Estimated by a model fitted to DFT

compound & theory & remark & ideal work of separation [J m⁻²] \\
\hline
trigonal CaSb$_{2}$O$_{6}$ (10$\bar{1}$1) on trigonal ZrS$_{2}$ (0001) & ML-predicted r²SCAN+rVV10 & - & 0.28 \\
hexagonal Ta$_{3}$AlC$_{2}$ (0001) on orthorhombic LaGaO$_{3}$ (100) & ML-predicted r²SCAN+rVV10 & this method failed a lab check: work of separation & 2.5 \\
Pt (001)/C-terminated W$_{2}$C (110) interface & ML-predicted r²SCAN+rVV10 & this method has passed no lab check, and failed one on pairs that react & 3.95 \\
tetragonal NbIr (101) on orthorhombic RuGa$_{2}$ (010) & ML-predicted r²SCAN+rVV10 & this method failed a lab check: work of separation & 3.76 \\
hexagonal Co (10$\bar{1}$0) on tetragonal NbAs (001) & ML-predicted r²SCAN+rVV10 & - & 4.3 \\
tetragonal La$_{2}$BiO$_{2}$ (103) on cubic CaO (100) & ML-predicted r²SCAN+rVV10 & this method failed a lab check: work of separation & 0.74 \\
cubic KMgH$_{3}$ (110) on cubic ZnSe (110) & ML-predicted r²SCAN+rVV10 & - & 0.99 \\
orthorhombic Cu$_{3}$Al (001) on orthorhombic SrCO$_{3}$ (100) & ML-predicted r²SCAN+rVV10 & this method failed a lab check: work of separation & 0.86 \\
cubic YZn (111) on rhombohedral RbLuO$_{2}$ (0001) & ML-predicted r²SCAN+rVV10 & this method failed a lab check: work of separation & 0.46 \\
cubic ZrMo$_{2}$ (100) on tetragonal CaHCl (001) & ML-predicted r²SCAN+rVV10 & this method failed a lab check: work of separation & 0.74 \\
SiO$_{2}$ (101) (P4$_{1}$2$_{1}$2) on orthorhombic Sr$_{2}$Ge (001) & ML-predicted r²SCAN+rVV10 & - & 2.75 \\
cubic ZnSe (110) on cubic UO$_{3}$ (110) & ML-predicted r²SCAN+rVV10 & - & 0.83 \\